Estimates for ideal, clean interfaces

surrogate r²SCAN+rVV10 run on Pnnm In4Te3(010) covered by Fd-3m HfMo2(111) (remark: this method failed a lab check: work of separation) finished: ideal work of separation (W_sep) = 2.19 J m-2
surrogate r²SCAN+rVV10 run on Pnma Pt2Ge3(201) covered by I4/mmm In(001) finished: ideal work of separation (W_sep) = 1.67 J m-2
surrogate r²SCAN+rVV10 run on I4/mmm In(101) covered by P6_3/mmc Hf(0001) finished: ideal work of separation (W_sep) = 2.78 J m-2
surrogate r²SCAN+rVV10 run on P6_3/mmc Co(10-11) covered by P4/mmm PdHg(101) finished: ideal work of separation (W_sep) = 2.73 J m-2
surrogate r²SCAN+rVV10 run on P42/mnm RuO2(110) on I4/mcm CoSn2(100) finished: ideal work of separation (W_sep) = 1.71 J m-2
surrogate r²SCAN+rVV10 run on C2/m Sb2AsS2(20-1) covered by Cmcm TiSi2(010) (remark: this method failed a lab check: work of separation) finished: ideal work of separation (W_sep) = 1.44 J m-2
surrogate r²SCAN+rVV10 run on P63/m Si3N4(10-10) on R-3m LaCuO2(01-12) finished: ideal work of separation (W_sep) = 1.75 J m-2
surrogate r²SCAN+rVV10 run on I-42d CuInSe2(110) covered by P4/nmm LaCuOSe(100) finished: ideal work of separation (W_sep) = 0.52 J m-2
surrogate r²SCAN+rVV10 run on Fm-3m DyH2(111) on P4/nmm AcOBr(001) (remark: this method failed a lab check: work of separation) finished: ideal work of separation (W_sep) = 0.36 J m-2
surrogate r²SCAN+rVV10 run on R-3m CsICl2(01-12) covered by Fm-3m BaF2(110) finished: ideal work of separation (W_sep) = 0.18 J m-2
surrogate r²SCAN+rVV10 run on Immm RbO(001) covered by P6_3/mmc Na3As(0001) finished: ideal work of separation (W_sep) = 0.22 J m-2
surrogate r²SCAN+rVV10 run on Fm-3m LaP(100) covered by P-42m AgIn5Se8(001) finished: ideal work of separation (W_sep) = 0.79 J m-2
surrogate r²SCAN+rVV10 run on P-3m1 MgI2(0001) covered by P6_3/mmc MnTe(0001) finished: ideal work of separation (W_sep) = 0.19 J m-2
surrogate r²SCAN+rVV10 run on Pm-3m RuAl(100) on P63/mmc Pt2B(10-10) finished: ideal work of separation (W_sep) = 4.96 J m-2
surrogate r²SCAN+rVV10 run on P6_3/mmc WS2(0001) covered by Fm-3m Rb2S(111) finished: ideal work of separation (W_sep) = 0.27 J m-2
surrogate r²SCAN+rVV10 run on Pm-3m TaIr3(100) covered by Pm-3m SrMg(100) finished: ideal work of separation (W_sep) = 3.56 J m-2
surrogate r²SCAN+rVV10 run on I4/mmm Ba2ZrO4(110) covered by F-43m CdSe(110) finished: ideal work of separation (W_sep) = 0.63 J m-2
surrogate r²SCAN+rVV10 run on C2/c CaAl4O7(110) covered by R-3m RbLaS2(0001) finished: ideal work of separation (W_sep) = 0.6 J m-2
surrogate r²SCAN+rVV10 run on Pnma LaCrO3(001) covered by Fd-3m Co3O4(110) finished: ideal work of separation (W_sep) = 2.35 J m-2
surrogate r²SCAN+rVV10 run on Na(110) deposited on MoN(0001) (remark: this method has passed no lab check, and failed one on pairs that react) finished: separation work = 1.86 J m-2
surrogate r²SCAN+rVV10 run on P63/mmc LaSeF(10-10) on P63mc BeO(10-10) finished: ideal work of separation (W_sep) = 1.12 J m-2
surrogate r²SCAN+rVV10 run on Ir(111) deposited on TiAl-ended Ti3AlC(001) (remark: this method has passed no lab check, and failed one on pairs that react) finished: separation work = 4.76 J m-2
surrogate r²SCAN+rVV10 run on P6_3/m Ca5P3O12F(0001) covered by P6_422 TaSi2(0001) (remark: this method failed a lab check: work of separation) finished: ideal work of separation (W_sep) = 1.08 J m-2
surrogate r²SCAN+rVV10 run on C2/m As2Te3(001) covered by Fm-3m Cu(100) (remark: this method failed a lab check: work of separation) finished: ideal work of separation (W_sep) = 1.58 J m-2